# Surrogate-model predictions for real and hypothetical materials

We ran ML-r²SCAN+rVV10 on La$_3$Yb$_8$PrY$_4$S$_{24}$ (P$\bar{3}$m1, no. 164) and found that its mass density is 5.2 g/cm3.

We ran ML-DFT-r2SCAN on SrLaSi2Rh4C2 (R-3m) and found that its mass density is 7.2 g/cm3.